According to ML-r²SCAN with HSE06's shift, amorphous Au65Sr21Hf8Si6 oxynitride with 13% N (remark: a learned potential made the glass; this method failed a lab check) has an estimated optical band gap (Tauc) of 3.0 eV.